According to ML-r2SCAN, a neutral Ni vacancy in Cs2Hf14Ni2O33 (C2) (Ni-rich) has a defect formation enthalpy ΔHf of 6.18 eV.
According to ML-r2SCAN, BaRhIrGe2 (I-4m2) has a Drude plasma frequency of 3.41 eV.
According to ML-HSE06, NaTl3Bi12Te8I24 (C2/c) has an electronic contribution to the dielectric constant of 7.94.
At the ML-r2SCAN+rVV10 level, the ScS(100) [Fm-3m]/CdZnTe2(100) [P-4m2] [zincblende (110)] interface (remark: this method failed a lab check) shows an interface separation energy of 0.52 J/m^2.